Estimates from a network trained on simulations for known or invented materials (not simulated directly):

Calculations on the H interstitial (H$_{i}$) in As$_4$S$_4$ (space group P2$_1$/c, no. 14) with an ML model of the study of a defect (r2SCAN+rVV10, against HSE06's band edges) (remark: further charges may be stable) yield a formation energy of the defect with the Fermi level at mid-gap, under growth conditions that favour it of 1.5 eV.

Calculations on a Ge substitutional on Sb (GeSb) in BiSbSe$_2$S (space group C2/m, no. 12) with an ML model of the study of a defect (r2SCAN, against HSE06's band edges, with one trapped carrier's self-interaction removed) (remark: further charges may be stable) yield a formation energy of the defect with the Fermi level at mid-gap, under growth conditions that favour it of 0.5 eV.

With an ML model of the study of a defect (r2SCAN+rVV10, against HSE06's band edges), we obtain for V on Mo's site in MoSeO (space group P-3m1) (remark: further charges may be stable) a formation energy of the defect with the Fermi level at mid-gap, under growth conditions that favour it of 0.2 eV.

With an ML model of the study of a defect (r2SCAN, against HSE06's band edges), we obtain for the P interstitial (P$_{i}$) in CdTe (space group F$\bar{4}$3m, no. 216) (remark: further charges may be stable) a formation energy of the defect with the Fermi level at mid-gap, under growth conditions that favour it of 2.7 eV.

Calculations on interstitial O in ZrTiO4 (space group P-1) with an ML model of the study of a defect (r2SCAN, against HSE06's band edges) (remark: further charges may be stable) yield a formation energy of the defect with the Fermi level at mid-gap, under growth conditions that favour it of 2.4 eV.

Calculations on a Ni substitutional on Ge (NiGe) in chalcopyrite MgGeSb$_2$ with an ML model of the study of a defect (r2SCAN+rVV10, against HSE06's band edges) (remark: further charges may be stable) yield a formation energy of the defect with the Fermi level at mid-gap, under growth conditions that favour it of 1.8 eV.

Calculations on a Hg substitutional on In (HgIn) in InAlSb$_2$ (space group I$\bar{4}$2d, no. 122) (in the growth that favours it most) with ML-r2SCAN+rVV10 with HSE06 band edges (remark: further charges may be stable) yield a midgap formation energy of 0.1 eV.

Calculations on a Ba substitutional on Al (BaAl) in MgAl$_2$C$_2$ (space group P$\bar{3}$m1, no. 164) with an ML model of the study of a defect (r2SCAN, against HSE06's band edges) (remark: further charges may be stable) yield a formation energy of the defect with the Fermi level at mid-gap, under growth conditions that favour it of 5.7 eV.

With ML-r2SCAN+rVV10 with HSE06 band edges, we obtain for F on Se's site in CaSe (space group Fm-3m) (in the growth that favours it most) (remark: further charges may be stable) a midgap formation energy of 0.0 eV.

With ML-r2SCAN+rVV10 with HSE06 band edges, we obtain for a Si substitutional on Ga (SiGa) in Ag$_2$GaAlS$_4$ (space group I$\bar{4}$, no. 82) (in the growth that favours it most) (remark: further charges may be stable) a midgap formation energy of 0.5 eV.

Calculations on an Al substitutional on Hf (AlHf) in Hf$_3$ZrO$_8$ (space group P$\bar{1}$, no. 2) (in the growth that favours it most) with ML-r2SCAN with HSE06 band edges (remark: further charges may be stable) yield a midgap formation energy of 1.1 eV.

Calculations on Zr on Se's site in MgZn3Se4 (space group I-42m) (in the growth that favours it most) with ML-r2SCAN with HSE06 band edges (remark: further charges may be stable) yield a midgap formation energy of 3.5 eV.